{"formula": "Te-Ge-P-Se glass (23 at.% Ge, 23 at.% P and 13 at.% Se, balance Te)", "xc": "ML-r2SCAN with HSE06's shift", "remark": "a learned potential made the glass; this method failed a lab check", "predicted Tauc bandgap E_g [eV]": 0.63}
{"formula": "lanthanum calcium oxide glass (La0.51Ca0.49O1.255)", "xc": "ML-r2SCAN with HSE06's shift", "remark": "a learned potential made the glass; this method failed a lab check", "predicted Tauc bandgap E_g [eV]": 4.60}
{"formula": "Te-In-W glass (37 at.% In and 20 at.% W, balance Te)", "xc": "ML-r2SCAN with HSE06's shift", "remark": "a learned potential made the glass; this method failed a lab check", "predicted Tauc bandgap E_g [eV]": 0.94}
{"formula": "Te-Ge-Sn-S glass (28 at.% Ge, 21 at.% Sn and 17 at.% S, balance Te)", "xc": "ML-r2SCAN with HSE06's shift", "remark": "a learned potential made the glass; this method failed a lab check", "predicted Tauc bandgap E_g [eV]": 0.55}
{"formula": "silicon aluminum calcium oxide glass (Si0.6Al0.22Ca0.18O1.71)", "xc": "ML-r2SCAN with HSE06's shift", "remark": "a learned potential made the glass; this method failed a lab check", "predicted Tauc bandgap E_g [eV]": 6.74}
{"formula": "Se-Te-Ge glass (47 at.% Te and 4 at.% Ge, balance Se)", "xc": "ML-r2SCAN with HSE06's shift", "remark": "a learned potential made the glass; this method failed a lab check", "predicted Tauc bandgap E_g [eV]": 0.75}
{"formula": "HfSrON glass (25.3 at.% Hf, 17.6 at.% Sr, 35.5 at.% O and 21.7 at.% N)", "xc": "ML-r2SCAN with HSE06's shift", "remark": "a learned potential made the glass; this method failed a lab check", "predicted Tauc bandgap E_g [eV]": 3.42}
{"formula": "amorphous Fe66Sr21Si13 oxide", "xc": "ML-r2SCAN with HSE06's shift", "remark": "a learned potential made the glass; this method failed a lab check", "predicted Tauc bandgap E_g [eV]": 4.15}